{"formula": "InP/AlAs0.25Sb0.75 on InP(001)", "xc": "ML-HSE06 with spin–orbit coupling", "remark": "this method failed a lab check", "conduction band offset (AlAs0.25Sb0.75 relative to InP) [eV]": 0.6}
{"formula": "monolayer ZrS3 supported on Ag(100)", "xc": "ML-r²SCAN+rVV10 with HSE06 band edges", "remark": "this method failed a lab check", "electron Schottky barrier [eV]": 0.1}